1. Rb2TlNpO6 [I4/mmm], temperature: 300 K: ML-r2SCAN lattice contribution to thermal conductivity in the isotopically pure limit 2.65 W/m-K
2. (0001) NiAs-type beryllium sulfide surface: ML-r²SCAN+D4 ionization potential (IP) 6.46 eV